Provenance: each value below was estimated by a machine-learned model emulating the named method, and none was calculated or measured. Some random noise has been added.

Checked the ML-r2SCAN interfacial dopant segregation energy for the Au_i defect located at the Ge(111)/Rh2Ge boundary (remark: an idealized interface) and got -2.07 eV.
In ML-r2SCAN, the segregation energy (minimum dopant energy over interface sites minus its energy within the semiconductor) associated with In substituting for Si at the buried interface of PdAs2-covered Si(001) (remark: an idealized interface) is -1.5 eV.
We report the ML-r2SCAN minimum segregation energy (interface minus semiconductor interior, at the most favourable site) for interstitial S at the Si(001) face beneath a layer of HfH2 (relaxed from COD 2310961) (remark: an idealized interface) as -2.10 eV.
Within ML-r2SCAN, the dopant segregation energy (best interface site relative to the semiconductor interior, negative if the interface is preferred) for interstitial Pd at the interface of CoSi on Ge(111) (remark: an idealized interface) comes to -1.7 eV.
The interface segregation energy that ML-r2SCAN assigns to an extra Fe atom between lattice sites at the boundary between Si(001) and a film of amorphous Ga0.9Al0.1O1.5 (remark: an idealized interface; a learned potential made the glass) is -0.2 eV.
With the ML-r2SCAN functional, the solute segregation energy (energy with the dopant at its preferred interface site less that with it in the semiconductor) for an interstitial Cr atom at the Si(001) face beneath a layer of CaPb3 (remark: an idealized interface) works out to -0.7 eV.
ML-r2SCAN predicts the segregation energy for the C-on-Si substitution at the plane of contact between TaNi3 and Si(001) (remark: an idealized interface) to be -0.3 eV.
As for the Rh2Ge/Ge(111) heterointerface hosting one Ga atom in place of a host Ge atom (remark: an idealized interface), the interfacial dopant segregation energy with ML-r2SCAN comes out at -0.4 eV.
ML-r2SCAN interface segregation energy (lowest-energy interface site minus semiconductor bulk site) for B substituting for Ge at the junction of C49-TiSi2 and Ge(001) (remark: an idealized interface): about -0.3 eV.
ML-r2SCAN predicts the bulk-to-interface segregation energy for the Ga_Ge substitutional defect where Mo3Si meets Ge(111) (remark: an idealized interface) to be -0.67 eV.
